ML-r²SCAN+rVV10 gives RbTaMoSeS3 (Pmm2) a formation energy from the elements of -1.22 eV atom⁻¹.
ML-r²SCAN+rVV10 predicts that Si11H19LiO4 (P1, No. 1) has a formation energy from the elements of -0.45 eV atom⁻¹.
ML-r2SCAN gives Tb2SiS (I41/amd, No. 141) a formation energy from the elements of -1.62 eV atom⁻¹.
ML-r2SCAN predicts that Hf3ZrCr8Ge10 (R-3m, No. 166) has a formation energy from the elements of -0.30 eV atom⁻¹.
ML-r²SCAN+rVV10 gives Cr3AsPb7Se12 (P2/m, No. 10) a formation energy from the elements of -0.63 eV atom⁻¹.
ML-r²SCAN+rVV10 gives Ba2UInSe4S2 (P21/c, No. 14) a formation energy from the elements of -1.70 eV atom⁻¹.
ML-r²SCAN+U gives W6CrO8 (C2/m, No. 12) a formation energy from the elements of -1.48 eV atom⁻¹.
ML-HSE06 gives K2Li4SbAs (I41/amd, No. 141) a formation energy from the elements of -0.65 eV atom⁻¹.